A fitted model's guesses for possibly hypothetical materials.

We ran ML-r²SCAN on a dilute Mn solute in Ti (P63/mmc) and found that its impurity solution energy relative to its pure element is 0.12 eV. When Sr3Ge2Sb4 (P21/c) is calculated with ML-r2SCAN+rVV10 (remark: without LO-TO splitting), the top zone-centre optical mode is 251 cm-1. When Pm-3m BaZrO3(100)/Fm-3m RbCl(100), lattice match 2 is calculated with ML-r2SCAN+rVV10 (remark: this method failed a lab check), the work of separation W_sep is 0.62 J/m². We ran ML-r2SCAN with HSE06's shift on amorphous In34Se44Te22 (remark: a learned potential made the glass; this method failed a lab check) and found that its estimated Tauc gap is 1.06 eV.